Machine-learning estimates, not calculations

* monoclinic ZrO2 (space group P21/c), Sn atom occupying a Zr lattice site complexed with a Ga atom occupying a Zr lattice site: ML-predicted HSE (remark: shallow levels aren't counted) (0/1+) level relative to the valence band maximum 0.59 eV
* beta-Ga2O3 (space group C2/m), Cl on O's site next to Si on O's site: ML-predicted HSE (remark: shallow levels aren't counted) (3+/5+) level relative to the valence band maximum 1.91 eV
* baddeleyite-type HfO2, Ti atom occupying a Hf lattice site complexed with a Cd atom occupying a Hf lattice site: estimated HSE (remark: shallow levels aren't counted) (3-/2-) level relative to the valence band maximum 4.31 eV
* beta-Si3N4 (space group P63/m), Y atom occupying a Si lattice site complexed with a P atom occupying a Si lattice site: ML-predicted HSE (remark: shallow levels aren't counted) (4-/2-) level relative to the valence band maximum 5.48 eV
* cubic In2O3, Cr in an interstitial position complexed with a F atom occupying an O lattice site: ML-estimated HSE (remark: shallow levels aren't counted) (3+/4+) level relative to the valence band maximum 1.01 eV
* cubic Y2O3, N in an interstitial position complexed with a Ta atom occupying an Y lattice site: ML-predicted HSE (remark: shallow levels aren't counted) (2-/1-) level relative to the valence band maximum 5.1 eV
* zircon-type ZrSiO4, Mg atom occupying a Zr lattice site complexed with a Li atom occupying a Si lattice site: ML-predicted HSE (remark: shallow levels aren't counted) (3-/2-) level relative to the valence band maximum 2.35 eV
* GaN, Lu atom occupying a Ga lattice site complexed with a Li atom occupying a Ga lattice site: surrogate HSE (remark: shallow levels aren't counted) (1-/0) level relative to the valence band maximum 0.66 eV